## amorphous GeAsSbS (atomic ratio Ge:As:Sb:S = 2:20:7:71)
ML-r2SCAN+D3 results
remark: a learned potential made the glass
estimated energy gap excluding band tails: 2.0 eV